Task: estimate the ML-r2SCAN result for BaRa7U8O32 (space group Pbcm).
Answer: estimated Eg^dir (with SOC) 1.61 eV

Q: What does ML-HSE06 give for orthorhombic CsKCdZr (space group Ama2, #40)?
A: The estimated Eg^dir (with SOC) is 0.85 eV.

Q: What does ML-r2SCAN give for tetragonal SrCaAuBi (space group P4/nmm, #129)?
A: The estimated Eg^dir (with SOC) is 0.41 eV.

Task: estimate the ML-HSE06 result for monoclinic InPaSe4 (space group C2/m, #12).
Answer: estimated Eg^dir (with SOC) 1.68 eV

Task: estimate the ML-HSE06 result for K2Sc2Al2Te2Se5 (space group Imma).
Answer: estimated Eg^dir (with SOC) 1.87 eV

Task: estimate the ML-r²SCAN+rVV10 result for K7RbPd4I8Br8 (space group Cm).
Answer: estimated Eg^dir (with SOC) 1.08 eV

Task: estimate the ML-r²SCAN+rVV10 result for AlIn3Bi12Te24 (space group Cm).
Answer: estimated Eg^dir (with SOC) 0.30 eV

Q: What does ML-HSE06 give for orthorhombic SrLaAgTe3 (space group Cmcm, #63)?
A: The estimated Eg^dir (with SOC) is 1.72 eV.

Task: estimate the ML-HSE06 result for monoclinic SrAl2Sn2GeSe7 (space group Pm, #6).
Answer: estimated Eg^dir (with SOC) 1.82 eV

Task: estimate the ML-HSE06 result for orthorhombic HgMgS2 (space group Pna21, #33).
Answer: estimated Eg^dir (with SOC) 2.35 eV

Task: estimate the ML-HSE06 result for monoclinic CaTiF6 (space group C2/m, #12).
Answer: estimated Eg^dir (with SOC) 7.01 eV

Q: What does ML-r²SCAN+rVV10 give for orthorhombic BaBiO2(AsO3) (space group Imm2, #44)?
A: The estimated Eg^dir (with SOC) is 3.34 eV.